Machine-learning estimates, not calculations

P63/mcm Hf5Ge3(10-11) on Cmce Ga(001) by ML-r²SCAN+rVV10 → work of separation 2.6 J/m²
cubic ZrIr3(111)/hexagonal WSe2(0001) stack by ML-r²SCAN+rVV10 (remark: this method failed a lab check: work of separation) → work of separation 1.54 J/m²
L12 TmIn3(111)/trigonal CaMg2Bi2(0001) stack by ML-r²SCAN+rVV10 (remark: this method failed a lab check: work of separation) → work of separation 0.98 J/m²
orthorhombic PtSi(100)/α-Co2Si(001) stack by ML-r²SCAN+rVV10 → work of separation 3.75 J/m²